Machine-learning estimates, not calculations

We ran estimated HSE06 on Zr on Si's site next to interstitial H in β-Si3N4 in P63/m (remark: shallow levels aren't counted) and found that its +1/-1 thermodynamic level (from VBM) is 3.01 eV.
We ran ML-predicted HSE06 on Y substituting for Al in the first coordination shell of the Hf-on-Al substitution in α-Al2O3 in R-3c (remark: shallow levels aren't counted) and found that its +2/+1 level relative to the VBM is 0.12 eV.
We ran ML-estimated HSE06 on the nearest-neighbour pair of Cl occupying one As site and Al at a site normally held by Ga in zinc-blende GaAs and found that its equilibrium binding energy at mid-gap is 0.16 eV.
We ran surrogate HSE06 on the Si vacancy paired with a Fe_i interstitial in silicon (remark: shallow levels aren't counted) and found that its thermodynamic +1/0 level above the valence band is 0.12 eV.
We ran ML-estimated HSE06 on a complex of carbon on the germanium site and palladium on the germanium site in diamond-cubic Ge and found that its binding energy of the neutral pair is 0.46 eV.
We ran ML-estimated HSE06 on interstitial Cu carrying total charge +2 in wurtzite ZnO and found that its activation energy for migration is 0.55 eV.
We ran estimated HSE06 on a vacancy on the O sublattice paired with vanadium in an interstitial position in cubic In2O3 (remark: shallow levels aren't counted) and found that its transition level ε(3+/4+) measured from the VBM is 1.55 eV.
When the nearest-neighbour pair of a single Se atom replacing O and Ni substituting for La in hexagonal La2O3 is calculated with ML-predicted HSE06, the binding energy of the pair in charge state -3 is 1.35 eV.